Surrogate-model predictions

[estimated r2SCAN+rVV10] Fm-3m copper(111)/P-421m barium triselenide (100) (remark: this method failed a lab check: work of separation): work of separation (WoS) = 1.7 J/m²
[estimated r2SCAN+rVV10] P4/mmm TiAlN2(001) [rock salt (100)] on P63/mmc Lu(10-10): work of separation (WoS) = 2.5 J/m²
[estimated r2SCAN+rVV10] P6/mmm scandium diboride (0001)/I4/mcm Zr2Ni(110): work of separation (WoS) = 7.6 J/m²
[estimated r2SCAN+rVV10] P4/nmm lanthanum copper oxysulfide (001)/I4/mmm barium peroxide (001): work of separation (WoS) = 1.1 J/m²